These calculated values have been blurred a little, so none is exact

Task: estimate the approximate HSE06 hybrid DFT result for interstitial C next to interstitial O in diamond cubic Si (Fd-3m).
Answer: trap depth Ec − Et (+/0) 0.57 eV